Properties predicted by machine learning for possibly hypothetical materials.

## Mn<sub>2</sub>SiSe<sub>4</sub> [Pnma]
ML-DFT-r2SCAN results
mean phonon frequency: 169 cm-1

## calcium difluoride (CaF<sub>2</sub>) [C2/m]
ML-DFT-r2SCAN results
mean phonon frequency: 255 cm-1

## CdMn<sub>2</sub>FeTe<sub>4</sub> [I-42m]
ML-r2SCAN+rVV10 results
mean phonon frequency: 122 cm-1

## Ca<sub>8</sub>Mg<sub>7</sub>BeSe<sub>16</sub> [R3]
ML-r2SCAN+rVV10 results
mean phonon frequency: 170 cm-1

## HfGeO4 [Cmmm]
ML-DFT-r2SCAN results
mean phonon frequency: 392 cm-1

## Ba<sub>2</sub>Ca<sub>6</sub>YZrO<sub>10</sub> [C2/m]
ML-DFT-r2SCAN results
mean phonon frequency: 262 cm-1

## Cu<sub>2</sub>NiIn [Fm-3m]
ML-DFT-r2SCAN results
mean phonon frequency: 142 cm-1

## Ag5Sn2Bi3Te5Se6 [P1]
ML-r2SCAN+rVV10 results
mean phonon frequency: 100 cm-1

## Ru3B [Pnma]
ML-DFT-r2SCAN results
mean phonon frequency: 255 cm-1

## caesium permanganate (CsMnO<sub>4</sub>) [Pnma]
ML-DFT-r2SCAN results
mean phonon frequency: 364 cm-1

## PbYFeO4 [Pnma]
ML-r2SCAN+U results
mean phonon frequency: 292 cm-1

## Y<sub>6</sub>V<sub>3</sub>Ga<sub>10</sub>Pb<sub>5</sub>O<sub>36</sub> [P3]
ML-DFT-r2SCAN results
mean phonon frequency: 339 cm-1

## LaYCrO<sub>6</sub> [Cc]
ML-DFT-r2SCAN results
mean phonon frequency: 353 cm-1

## NaZr7Si3Se5 [P1]
ML-DFT-r2SCAN results
mean phonon frequency: 189 cm-1

## Ca<sub>3</sub>Fe<sub>2</sub>WO<sub>9</sub> [P6<sub>3</sub>mc]
ML-r2SCAN+U results
mean phonon frequency: 336 cm-1

## CeNi<sub>2</sub>Si<sub>2</sub> [I4/mmm]
ML-DFT-r2SCAN results
mean phonon frequency: 210 cm-1